Estimated by a model fitted to DFT

1. molybdenum monoboride (110) with a potassium(110) overlayer: surrogate r2SCAN+rVV10 (remark: this method has passed no lab check, and failed one on pairs that react) work of separation (WoS) 1.24 J/m^2
2. zirconium nitride (100) on cadmium metaarsenate (101̄0): surrogate r2SCAN+rVV10 (remark: this method failed a lab check: work of separation) work of interfacial separation 3.51 J/m^2
3. Fm-3m PtSn2(111) on Pca21 CoAsS(100): surrogate r2SCAN+rVV10 (remark: this method failed a lab check: work of separation) work of interfacial separation 1.1 J/m^2
4. scandium digermanide (021) on InGaP₂(100) [zincblende (110)]: surrogate r2SCAN+rVV10 (remark: this method failed a lab check: work of separation) work of interfacial separation 1.47 J/m^2
5. HgIn(011̄2) on strontium indate (100): surrogate r2SCAN+rVV10 (remark: this method failed a lab check: work of separation) work of interfacial separation 1.47 J/m^2
6. I4/mmm VNi3(001) on Pm-3m RuAl(110): surrogate r2SCAN+rVV10 work of interfacial separation 5.09 J/m^2
7. quartz-structured germanium dioxide (0001) with a tantalum(110) overlayer: surrogate r2SCAN+rVV10 (remark: this method failed a lab check: a work of adhesion's change between two substrates) work of separation (WoS) 2.11 J/m^2
8. Ce(111) on SiO2(100) (rutile structure): surrogate r2SCAN+rVV10 (remark: this method failed a lab check: a work of adhesion's change between two substrates) work of separation (WoS) 1.28 J/m^2
9. C2/m Ta2Te3(20-1) on Pnma Cr3C(010): surrogate r2SCAN+rVV10 work of interfacial separation 2.08 J/m^2
10. I4/mmm Pt2Si(101) on P6/mmm YbSi2(11-20): surrogate r2SCAN+rVV10 work of interfacial separation 2.72 J/m^2
11. R-3m B13C2(01-15) on Cmcm NiB(010): surrogate r2SCAN+rVV10 work of interfacial separation 2.82 J/m^2
12. strontium(101̄0) on dinickel silicide (101): surrogate r2SCAN+rVV10 work of interfacial separation 2.25 J/m^2